# ML estimates for materials that may not exist

With ML-r2SCAN+rVV10, we obtain for LaY₂Hf₂BiPd₃ (No. 1) a B0 of 91 GPa.

Calculations on P42/n Zr3Si(100) on P2/c GdTaO4(010) with ML-r2SCAN+rVV10 with HSE06 band edges (remark: this method failed a lab check; 4f levels left out) yield a Schottky barrier height for electrons of 0.94 eV.